Output of a DFT surrogate for real and hypothetical materials (not first-principles results).

Re$_3$Y on an Al$_2$O$_3$ substrate by ML-r²SCAN (remark: a learned potential made the glass) -> work per unit area to separate the interface without relaxation 2.81 J m⁻²
Ge$_{15}$P$_{11}$S$_7$Se$_{67}$ glass by ML-r2SCAN+rVV10 (remark: a learned potential made the glass) -> elastic modulus 13.5 GPa
Ge$_{36}$Sb$_{19}$Te$_{45}$ glass by ML-r2SCAN+rVV10 (remark: a learned potential made the glass) -> mass density ρ$_m$ 5.65 g/cm^3
Si$_{0.66}$Zr$_{0.22}$Al$_{0.12}$O$_x$N$_y$ glass (N/(N+O) = 0.34) by ML-r2SCAN+rVV10 (remark: a learned potential made the glass) -> energy of formation from the elements -2.41 eV/atom
P-421m BaTe3(101) on P63/mmc LaSeF(0001) by ML-r2SCAN+rVV10 with HSE06 band edges -> band offset VBM(BaTe$_3$) − VBM(LaSeF) 0.25 eV
junction between In$_x$Al$_{1-x}$As (x = 0.5) and ZnSe$_{1-x}$Te$_x$ (x = 0.75), coherently strained to (110)-oriented GaAs by ML-HSE06 + spin-orbit coupling (remark: this method failed a lab check) -> band offset VBM(In$_{0.5}$Al$_{0.5}$As) − VBM(ZnSe$_{0.25}$Te$_{0.75}$) -0.15 eV
CuS2 on ZnSe(001) by ML-r2SCAN with HSE06 band edges (remark: this method failed a lab check) -> φ$_{Bn}$ 1.59 eV
GdNa$_2$F$_5$ (space group Pnma), T/K = 300 by ML-r²SCAN -> isotopically pure lattice thermal conductivity 1.48 W/m-K
Ir2Mn3 (space group P-3m1) by ML-r²SCAN -> bulk modulus K 170 GPa
MnCoS$_2$ (space group P$\bar{4}$m2) by ML-r²SCAN -> ρ(300 K) 44.0 μΩ cm
Ti$_2$Hg$_2$As$_6$Ru$_{45}$ (space group P4$_3$32), (1 0 0) surface by ML-r²SCAN -> work function 4.57 eV
KAs (space group P$\bar{1}$), T/K = 300 by ML-r²SCAN -> isotopically pure lattice thermal conductivity 0.82 W/m-K